Approximate values: calculated results with some random noise added.

The table lists the approximate r²SCAN with HSE06 band edges hole barrier for the a-ZrO₂/crystalline WZrN₂ interface (remark: a learned potential made the glass; doubtful) as about 3.86 eV.
Using approximate r²SCAN with HSE06 band edges, we find that the hole barrier for TiS deposited on Si(001) (remark: this method failed its lab check) is 0.6 eV.
Estimated hole barrier for ZrW2 on 4H-SiC(000-1) (remark: this method failed its lab check) (approximate r²SCAN with HSE06 band edges): about 1.75 eV.
The short answer is that the approximate r²SCAN with HSE06 band edges hole barrier for Cr deposited on GaAs(001) (remark: this method failed a lab check: a barrier's change between two contacts on one III–V crystal; this method failed a lab check: a barrier's change between two nitrides or other such compounds on Si or Ge) is about 0.60 eV.
For LaB₆ deposited on GaN(0001) (remark: this method failed its lab check), approximate r²SCAN with HSE06 band edges gives the hole barrier as 2.8 eV.
The value we adopt for the approximate r²SCAN with HSE06 band edges hole barrier of the a-HfO₂/crystalline Cu interface, with 4.5 O/nm² at the interface (remark: a learned potential made the glass; doubtful) is 2.19 eV.
The approximate r²SCAN+rVV10 with HSE06 band edges functional places the hole barrier for the hexagonal YSi₂(11-20)/orthorhombic MgTe₂O₅(010) interface (remark: this method failed a lab check: a barrier's change between two metals on one substrate) at 2.76 eV.
The value we adopt for the approximate r²SCAN with HSE06 band edges hole barrier of HfGe2 on Si(001) is 1.17 eV.
The predicted hole barrier for the orthorhombic Ru₂Si(001)/cubic RuSi(110) interface (remark: this method failed a lab check: a barrier's change between two metals on one substrate), using approximate r²SCAN+rVV10 with HSE06 band edges, is about -0.18 eV.
Approximate r²SCAN with HSE06 band edges | TaIr deposited on BP(110) (remark: this method failed its lab check) | hole barrier | about 1.0 eV
Approximate r²SCAN with HSE06 band edges predicts the hole barrier for ScNi₂Ga deposited on 3C-SiC(001) (remark: this method failed its lab check) to be about 1.52 eV.
For reference, the approximate r²SCAN+rVV10 with HSE06 band edges hole barrier for monolayer PtSe2 on Td-WTe2 (remark: this method failed a lab check: a barrier's change between two contacts, against spectra) is about 0.90 eV.
Approximate r²SCAN+rVV10 with HSE06 band edges hole barrier for the cubic LuMg(100)/4H SiC(11-20) interface (remark: this method failed a lab check: a barrier's change between two metals on one substrate): 1.17 eV.
Estimated hole barrier for YSb deposited on 6H-SiC(000-1) (remark: this method failed its lab check) (approximate r²SCAN with HSE06 band edges): about 1.47 eV.
